These calculated values have been blurred a little, so none is exact

Task: estimate the approximate HSE06 result for a complex of a single Ta atom replacing Hf and Ca on the Hf sublattice at nearest-neighbour separation in monoclinic HfO2 (P21/c).
Answer: transition level below conduction band (-2/-3) 0 eV

Task: estimate the approximate HSE06 result for the first-neighbour pair formed by the B-on-Si substitution and substitutional Be on the Si site in 4H-SiC.
Answer: transition level below conduction band (0/-1) 2.48 eV